Estimates, from a fitted model

For each compound: ML-estimated bulk modulus [GPa]; ML-estimated Debye temperature [K]; ML-estimated highest phonon frequency [cm⁻¹]
Ba2BBrN2 | 41.8, 185, 1759
lithium yttrium chromium oxide LiYCr4O8 | 184, 595, 727
BaMnH9 | 27.2, 346, 2015
hexagonal hafnium zirconium indium carbide HfZrInC (space group P6_3/mmc, No. 194) | 140, 384, 538
Ba2AgGaTe6Si | 30.0, 165, 380
monoclinic tin praseodymium oxide SnPr2O5 (space group P2_1/c, No. 14) | 136, 396, 682
Mn-Cu compound Mn2Cu | 100, 396, 275
strontium cobalt telluride SrCoTe2 | 38.0, 188, 207